| Crystal | Functional | Interfacial energy [J m-2] |
|---|---|---|
| Si (001) with a Mo2C overlayer | ML-r2SCAN meta-GGA | 1.40 |
| Fe3Si on ZnO(10-10) | ML-r2SCAN meta-GGA | 2.02 |
| NiSi2 on InAs(001) | ML-r2SCAN meta-GGA | 1.00 |
| Si (111) with a MoNi4 overlayer, with interfacial Ca | ML-r2SCAN meta-GGA | -0.80 |
| Au3Zn on AlGaN2(10-10) | ML-r2SCAN meta-GGA | 1.35 |
| Nb3Os on Si(001) | ML-r2SCAN meta-GGA | 0.39 |
| NbS on BAs(001) | ML-r2SCAN meta-GGA | 0.25 |
| ZnO (0001) with a PdSi overlayer | ML-r2SCAN meta-GGA | -0.50 |
| CoGa3 on ZnS(001) | ML-r2SCAN meta-GGA | 0.80 |
| ZnO (10-10) with a NiAl overlayer | ML-r2SCAN meta-GGA | -0.63 |
| Ge (001) with a Rh3Se8 overlayer | ML-r2SCAN meta-GGA | 0.53 |
| Si (001) with an YSb overlayer, with interfacial Mo | ML-r2SCAN meta-GGA | 1.04 |
| InAlAs2 (001) with an In overlayer | ML-r2SCAN meta-GGA | 0.34 |
| AlN (0001) with a V3Pd overlayer | ML-r2SCAN meta-GGA | 2.26 |
| InAlP2 (001) with an AuPb2 overlayer | ML-r2SCAN meta-GGA | 0.67 |
| Si (001) with a Rh2P overlayer, with interfacial Ge | ML-r2SCAN meta-GGA | 0.47 |
| β-Ga2O3 (100) with a NiSi2 overlayer | ML-r2SCAN meta-GGA | 0.50 |
| GaP (001) with a LaTe overlayer | ML-r2SCAN meta-GGA | 0.33 |
| Ta2B on 4H-SiC(000-1) | ML-r2SCAN meta-GGA | 2.54 |
| Si (001) with a CuS overlayer | ML-r2SCAN meta-GGA | 0.18 |
| CdSe (10-10) with an YSi overlayer | ML-r2SCAN meta-GGA | -1.13 |
| CdSe (000-1) with a WIr3 overlayer | ML-r2SCAN meta-GGA | 1.61 |
| AlGaN2 (10-10) with a Zr2Rh overlayer | ML-r2SCAN meta-GGA | -0.70 |
| O-terminated diamond (111) with a CoAl overlayer | ML-r2SCAN meta-GGA | -4.86 |
| Si (001) with a ScCo2 overlayer | ML-r2SCAN meta-GGA | 0.19 |
| Co3B on α-Ga2O3(0001) | ML-r2SCAN meta-GGA | 2.03 |
| CdS (0001) with an AuGa overlayer | ML-r2SCAN meta-GGA | 0.41 |
| Ge (001) with a TiTe overlayer | ML-r2SCAN meta-GGA | 0.42 |
| LaOs2 on Ga2AsSb(001) | ML-r2SCAN meta-GGA | -1.11 |
| ZnTe (001) with a EuSi2 overlayer | ML-r2SCAN meta-GGA | -0.39 |
| GaAs (001) with a Pt3In overlayer | ML-r2SCAN meta-GGA | 0.29 |
| InAlAs2 (001) with a TaAl3 overlayer | ML-r2SCAN meta-GGA | 1.15 |